Task: estimate the ML-r2SCAN+rVV10 result for two-layer VPS<sub>4</sub> (remark: this method failed a lab check).
Answer: interlayer separation energy 0.246 J/m2

Task: estimate the ML-r2SCAN+rVV10 result for two-layer AlGeTe<sub>3</sub> (remark: this method failed a lab check).
Answer: interlayer separation energy 0.249 J/m2

Q: What does ML-r2SCAN+rVV10 give for two-layer CdCl<sub>2</sub> (remark: this method failed a lab check)?
A: The interlayer separation energy is 0.181 J/m2.

Task: estimate the ML-r2SCAN+rVV10 result for two-layer SnTe (remark: this method failed a lab check).
Answer: interlayer separation energy 0.387 J/m2

Q: What does ML-r2SCAN+rVV10 give for two-layer CuC<sub>6</sub>N<sub>6</sub>H<sub>4</sub>O<sub>2</sub> (remark: this method failed a lab check)?
A: The interlayer separation energy is 0.263 J/m2.

Q: What does ML-r2SCAN+rVV10 give for two-layer TaBr<sub>2</sub> (remark: this method failed a lab check)?
A: The interlayer separation energy is 0.244 J/m2.

Q: What does ML-r2SCAN+rVV10 give for two-layer NbBr<sub>2</sub>Te<sub>3</sub> (remark: this method failed a lab check)?
A: The interlayer separation energy is 0.262 J/m2.

Task: estimate the ML-r2SCAN+rVV10 result for two-layer Sr<sub>2</sub>CuO<sub>2</sub>Br<sub>2</sub> (remark: this method failed a lab check).
Answer: interlayer separation energy 0.297 J/m2

Q: What does ML-r2SCAN+rVV10 give for bilayer CrCo2Se4 (remark: this method failed a lab check)?
A: The interlayer separation energy is 0.420 J/m2.

Q: What does ML-r2SCAN+rVV10 give for bilayer BTe (remark: this method failed a lab check)?
A: The interlayer separation energy is 0.286 J/m2.

Task: estimate the ML-r2SCAN+rVV10 result for two-layer NiI<sub>2</sub> (remark: this method failed a lab check).
Answer: interlayer separation energy 0.228 J/m2

Q: What does ML-r2SCAN+rVV10 give for bilayer HfSe3 (remark: this method failed a lab check)?
A: The interlayer separation energy is 0.339 J/m2.